Surrogate-model predictions

We ran ML-r²SCAN+rVV10 on tetragonal PtS(101) on rhombohedral SrZrN2(10-14) and found that its work of separation is 1.4 J/m^2.
We ran ML-r²SCAN+rVV10 on I4/mcm Mo2B(211) on Immm V3B4(001) and found that its work of separation is 5.16 J/m^2.
When hexagonal VB2(10-12) on cubic BaSnO3(110) is calculated with ML-r²SCAN+rVV10 (remark: this method failed a lab check: work of separation), the work of separation is 3.02 J/m^2.
We ran ML-r²SCAN+rVV10 on I4/mcm Ta2Si(112) on Fm-3m CaF2(111) (remark: this method failed a lab check: work of separation) and found that its work of separation is 0.79 J/m^2.
We ran ML-r²SCAN+rVV10 on cubic TiRu(100) on hexagonal BaAg5(10-10) and found that its work of separation is 2.6 J/m^2.
When Os(0001) on TeO2(101) (paratellurite structure) is calculated with ML-r²SCAN+rVV10 (remark: this method failed a lab check: a work of adhesion's change between two substrates), the work of separation is 1.13 J/m^2.
When Pm-3m TmTl(111) on Fm-3m LaH2(111) is calculated with ML-r²SCAN+rVV10, the work of separation is 1.5 J/m^2.
We ran ML-r²SCAN+rVV10 on cubic Fe3O4(110) on cubic AlAs(110) (remark: this method failed a lab check: work of separation) and found that its work of separation is 1.52 J/m^2.